Surrogate-model predictions for real and hypothetical materials.

With ML-r²SCAN, we obtain for a-SiO₂/a-HfO₂ (oxide layer: 50% Ca + 50% Tm) (remark: a learned potential made the glass; this method failed a lab check; the HfO2 is largely crystalline) a threshold shift of -0.597 V.

With ML-r²SCAN, we obtain for a-SiO₂/a-HfO₂ (oxide layer: 75% Sr + 25% Te) (remark: a learned potential made the glass; this method failed a lab check; the HfO2 is largely crystalline) a threshold shift of -1.024 V.

Calculations on amorphous SiO2/HfO2 with an oxide layer of 75% Li and 25% Mg with ML-r²SCAN (remark: a learned potential made the glass; this method failed a lab check; the HfO2 is largely crystalline) yield a threshold shift of -0.750 V.

Calculations on a-SiO₂/a-HfO₂ (oxide layer: 75% P + 25% Mo) with ML-r²SCAN (remark: a learned potential made the glass; this method failed a lab check; the HfO2 is largely crystalline) yield a threshold shift of -0.457 V.